Approximate values from a learned model for materials that may not exist.

ML-r2SCAN gives NiUO4 (space group Cmmm, #65) (remark: without LO-TO splitting) a highest Γ-point phonon frequency of 744 cm⁻¹.